In the case of YbZn2N2 (space group P-3m1, no. 164), the room-temperature ML-estimated lattice thermal conductivity is 7.9 W/m·K.
Hint: Ba2YbBi2 has an ML-estimated lattice contribution to the thermal conductivity of 1.5 W/(m K).
props['Mg2Bi2Se']['ML-estimated lattice contribution to the thermal conductivity'] = '3.39 W/mK'
For Na2AlRh, the room-temperature ML-estimated lattice part of the thermal conductivity is 4.33 W/(m K).